Surrogate-model predictions

Crystal & Method & Remark & Ideal work of separation [J m⁻²] \\
\hline
TaS$_2$(0001) on top of CsAgO(110) & ML-predicted r2SCAN+rVV10 & this method failed a lab check: work of separation & 0.49 \\
Cu$_2$SnTe$_3$(010) on top of Ti$_2$GaC(0001) & ML-predicted r2SCAN+rVV10 & - & 2.69 \\
Ag(111)/La-terminated X1 oxyorthosilicate-structured La$_2$SiO$_5$(010) & ML-predicted r2SCAN+rVV10 & this method failed a lab check: a work of adhesion's change between two substrates & 0.88 \\
NbRu(101) on top of RbN$_3$(001) & ML-predicted r2SCAN+rVV10 & this method failed a lab check: work of separation & 1.91 \\
Ag(001)/B-terminated aluminium diboride-structured TaB$_2$(0001) & ML-predicted r2SCAN+rVV10 & this method has passed no lab check, and failed one on pairs that react & 2.23 \\
VB$_2$(10$\bar{1}$2) on top of cubic CsPbBr$_3$(100) & ML-predicted r2SCAN+rVV10 & this method failed a lab check: work of separation & 1.53 \\
Zr$_5$Si$_3$(10$\bar{1}$0) on top of hexagonal NbN(10$\bar{1}$1) & ML-predicted r2SCAN+rVV10 & - & 3.6 \\
Im-3m Fe(110) on Pm-3m HoMg(100) & ML-predicted r2SCAN+rVV10 & - & 2.88 \\
Fd-3m YPt2(110) on Fd-3m HfMo2(110) & ML-predicted r2SCAN+rVV10 & - & 4.73 \\
P4/nmm PaAs2(001) on Fdd2 Y3Ge5(011) & ML-predicted r2SCAN+rVV10 & - & 1.29 \\
NdHg(110) on top of ScB$_{12}$(110) & ML-predicted r2SCAN+rVV10 & - & 3.19 \\
TaP(001) on top of Co$_2$AlSi$_2$(0001) & ML-predicted r2SCAN+rVV10 & - & 4.82 \\
BaNbO$_3$(110) on top of Ag$_2$F(10$\bar{1}$0) & ML-predicted r2SCAN+rVV10 & - & 2.68 \\
Os(10$\bar{1}$0) on top of HfB$_{12}$(100) & ML-predicted r2SCAN+rVV10 & - & 5.01 \\
Al3Sc(111) on NbC(110) (rock salt structure) & ML-predicted r2SCAN+rVV10 & this method has passed no lab check, and failed one on pairs that react & 3.44 \\
TaN(10$\bar{1}$0) [P$\bar{6}$2m] on top of HfH$_2$(112) & ML-predicted r2SCAN+rVV10 & - & 3.21 \\